Estimates for ideal, clean interfaces

Cm AlGa3N4(010) [wurtzite (11-20)] on Cm ScAl3N4(010) [wurtzite (11-20)]; estimated r2SCAN+rVV10; work of separation 4.4 J/m²
LaPb₃(110)/nickel monoaluminide (111); estimated r2SCAN+rVV10; work of separation 2.2 J/m²
ScPd₃(110)/iron monoboride (001); estimated r2SCAN+rVV10; work of separation 3.2 J/m²
TaNi₃(100)/sodium bifluoride (011̄2); estimated r2SCAN+rVV10 (remark: this method failed a lab check: work of separation); work of separation 0.8 J/m²
SrPd₂(111)/BaNbO₃(100); estimated r2SCAN+rVV10; work of separation 1.4 J/m²
P4/nmm SrHCl(001) on Pm-3m KNiF3(100); estimated r2SCAN+rVV10; work of separation 0.6 J/m²
TiN(001) on LiYF4(112) (scheelite structure); estimated r2SCAN+rVV10 (remark: this method failed a lab check: a work of adhesion's change between two substrates); work of separation 1 J/m²
aluminum(100)/potassium bismuth sulfide (101̄4); estimated r2SCAN+rVV10 (remark: this method failed a lab check: work of separation); work of separation 0.7 J/m²
iridium(111)/magnesium bismuthate (101); estimated r2SCAN+rVV10 (remark: this method failed a lab check: work of separation); work of separation 3.4 J/m²
Ta₃AlC₂(0001)/aluminum nitride (112̄0); estimated r2SCAN+rVV10 (remark: this method failed a lab check: work of separation); work of separation 2.8 J/m²
ditungsten carbide (101)/ThCu₂P₂(0001); estimated r2SCAN+rVV10 (remark: this method failed a lab check: work of separation); work of separation 2.9 J/m²
aluminum(110)/nickel antimonide (101̄0); estimated r2SCAN+rVV10; work of separation 1.7 J/m²